* bismuth indium oxide (Bi25InO39) (space group P1), antisite bismuth on the indium sublattice, in the growth regime where the defect forms most readily: ML-r²SCAN with HSE06 band edges (remark: further charges may be stable) defect formation energy with EF halfway between the VBM and CBM 0.36 eV
* Ag3CuSi2Te6 (space group P1), missing silver atom, in the growth regime where the defect forms most readily: ML-r²SCAN+rVV10 with HSE06 band edges (remark: further charges may be stable) defect formation energy with EF halfway between the VBM and CBM -0.19 eV
* Sr2RhH5 (space group I4mm), interstitial H, in the growth that favours it most: ML-r²SCAN with HSE06 band edges (remark: further charges may be stable) defect formation energy with EF halfway between the VBM and CBM 0.66 eV
* As2CdGe (space group I-42d), substitutional niobium impurity at the germanium site, in the growth regime where the defect forms most readily: ML-r²SCAN+rVV10 with HSE06 band edges (remark: further charges may be stable) defect formation energy with EF halfway between the VBM and CBM 2.04 eV